Estimates from a network trained on simulations for known or invented materials (not first-principles results):

With ML-HSE, we obtain for HfVO3 [R3c] a lead of parallel spins over the best other order of -70 meV per magnetic atom.
Calculations on Ca16Cr15ZrO48 [P-1] with ML-r2SCAN+U yield a lead of parallel spins over the best other order of -9 meV per magnetic atom.